Surrogate-model predictions

* Pm-3m TiRu(110) on R-3m RbNdO2(10-14): ML-predicted r2SCAN+rVV10 (remark: this method failed a lab check: work of separation) work of separation (WoS) 1.21 J/m²
* Fm-3m Cu(100) on I-42m V3S(100): ML-predicted r2SCAN+rVV10 work of separation (WoS) 3.03 J/m²